Surrogate-model predictions

YB-terminated aluminium diboride-structured YB2(11−21)–Al3Sc(111) interface by ML-estimated r²SCAN+rVV10 (remark: this method has passed no lab check, and failed one on pairs that react) -> interfacial cleavage energy 2.52 J/m^2
SnSe(010) [Cmcm] with a hexagonal Be(10-10) overlayer by ML-estimated r²SCAN+rVV10 (remark: this method failed a lab check: work of separation) -> work of separation (WoS) 0.9 J/m^2
I41md NbP(001) on P-421m BaS3(101) by ML-estimated r²SCAN+rVV10 (remark: this method failed a lab check: work of separation) -> work of separation (WoS) 3.03 J/m^2
CoAl(110) on Si-ended V3Si(111) (A15 structure) by ML-estimated r²SCAN+rVV10 (remark: this method has passed no lab check, and failed one on pairs that react) -> interfacial cleavage energy 3.74 J/m^2
cubic CaO(100) with an orthorhombic NiGe(001) overlayer by ML-estimated r²SCAN+rVV10 (remark: this method failed a lab check: work of separation) -> work of separation (WoS) 1.1 J/m^2
orthorhombic HfSi(001) with a tetragonal TaTe4(110) overlayer by ML-estimated r²SCAN+rVV10 -> work of separation (WoS) 1.11 J/m^2
andalusite-structured Al2SiO5(001)–Pd(111) interface by ML-estimated r²SCAN+rVV10 (remark: this method failed a lab check: a work of adhesion's change between two substrates) -> interfacial cleavage energy 1.02 J/m^2
Pnnm Pd2B(101) on Pnnm Ti2Se(010) by ML-estimated r²SCAN+rVV10 -> work of separation (WoS) 2.85 J/m^2